Machine-learning estimates, not calculations

Formula	Theory	Remark	Work of separation per unit area [J m-2]
cubic NbN(100) deposited on cubic BaSnO3(100)	ML-predicted r2SCAN+rVV10	this method failed a lab check: work of separation	2.21
I41md TaP(103) on Cmcm TaB(001)	ML-predicted r2SCAN+rVV10	-	3.49
orthorhombic PtGe(101) deposited on rhombohedral RbErO2(0001)	ML-predicted r2SCAN+rVV10	this method failed a lab check: work of separation	0.42
tetragonal TaO2(110) deposited on trigonal ZrS2(0001)	ML-predicted r2SCAN+rVV10	this method failed a lab check: work of separation	0.49
hexagonal Mg(0001) deposited on hexagonal NbAu2(10-10)	ML-predicted r2SCAN+rVV10	-	2.73
cubic TaC(100) deposited on B2 VTc(110)	ML-predicted r2SCAN+rVV10	-	3.73
tetragonal Mn3Ga(001) deposited on CsCl-type TbZn(100)	ML-predicted r2SCAN+rVV10	-	2.99
cubic ZrB12(100) deposited on cubic LaTe(100)	ML-predicted r2SCAN+rVV10	-	1.92
cubic Ir(110) deposited on β-MoTe2(001)	ML-predicted r2SCAN+rVV10	-	1.91
α-Ga(111) deposited on zinc-blende ZnTe(110)	ML-predicted r2SCAN+rVV10	this method failed a lab check: work of separation	0.73
rhombohedral BaSiF6(10-10) deposited on cubic KCl(100)	ML-predicted r2SCAN+rVV10	-	0.22
Pm-3m LaPd3(100) on Cmcm DyCl3(001)	ML-predicted r2SCAN+rVV10	this method failed a lab check: work of separation	0.95